formula & space group & system & method & swap energy ΔE$_{swap}$ for two nearby atoms [eV] \\
\hline
CaMnSbF & P4/nmm, no. 129 & paired Mn-on-Sb and Sb-on-Mn antisites, charge: 0 & ML-r²SCAN & 4.9 \\
Bi$_2$CdSe$_4$ & R$\bar{3}$m, no. 166 & paired Cd-on-Bi and Bi-on-Cd antisites, charge: 0 & ML-r²SCAN & 0.6 \\
Y3Rh & Pnma & Rh and Y on each other's sites, charge: 0 & ML-r²SCAN & 4.0 \\
In3TlO6 & Ia-3 & Tl and In on each other's sites, charge: 0 & ML-r²SCAN & 0.3 \\
LaYTe$_2$P$_2$ & Imm2, no. 44 & paired P-on-Te and Te-on-P antisites, charge: 0 & ML-r2SCAN+rVV10 & 0.7 \\
Sc$_2$CuMnSe$_5$ & Cmc2$_1$, no. 36 & paired Cu-on-Mn and Mn-on-Cu antisites, charge: 0 & ML-r²SCAN & 0.2 \\
Rh$_2$VGe & Fm$\bar{3}$m, no. 225 & paired Ge-on-V and V-on-Ge antisites, charge: 0 & ML-r²SCAN & 0.7 \\
ReRuSi & P21/m & Ru and Si on each other's sites, charge: 0 & ML-r²SCAN & 2.1 \\
Ba$_2$SrPd$_2$ & P4/mbm, no. 127 & paired Sr-on-Pd and Pd-on-Sr antisites, charge: 0 & ML-r²SCAN & 2.2 \\
ZnHfO$_3$ & R3c, no. 161 & paired Hf-on-Zn and Zn-on-Hf antisites, charge: 0 & ML-r²SCAN & 0.5 \\
SrAgP & P$\bar{6}$2m, no. 189 & paired Ag-on-Sr and Sr-on-Ag antisites, charge: 0 & ML-r²SCAN & 2.4 \\
HgCd$_3$Te$_4$ & P$\bar{4}$3m, no. 215 & paired Hg-on-Cd and Cd-on-Hg antisites, charge: 0 & ML-r2SCAN+rVV10 & 0.0 \\
La2GeCuAs2O2 & P-4m2 & Cu and Ge on each other's sites, charge: 0 & ML-r²SCAN & 0.9 \\
InAgSn2Rh4 & Fm-3m & In and Sn on each other's sites, charge: 0 & ML-r²SCAN & 0.0 \\
PoTi$_4$Te$_8$ & C2/m, no. 12 & paired Po-on-Ti and Ti-on-Po antisites, charge: 0 & ML-r²SCAN & 2.3 \\
ZrFeSi$_2$ & Pbam, no. 55 & paired Fe-on-Si and Si-on-Fe antisites, charge: 0 & ML-r²SCAN & 1.9 \\